Surrogate-model predictions for known or invented materials (not simulated directly)

Calculations on CaYNbVO6 in Pc, No. 7 (300 K) with ML-r²SCAN+U yield a phonon thermal conductivity of the isotopically pure crystal of 4.6 W/(m·K). With ML-r2SCAN, we obtain for Sm2S3 in Pnma, No. 62 (300 K) a phonon thermal conductivity of the isotopically pure crystal of 2.90 W/(m·K). Calculations on CsAgIn2Te4 in C2/c, No. 15 (temperature: 300) with ML-r²SCAN+rVV10 yield an average lattice thermal conductivity κ_L at 300 K without isotope scattering (Boltzmann transport equation, r2SCAN) of 0.317 W/(m·K). With ML-r2SCAN, we obtain for Mg2SbN3 in Cmc2_1, No. 36 (300 K) a phonon thermal conductivity of the isotopically pure crystal of 42 W/(m·K).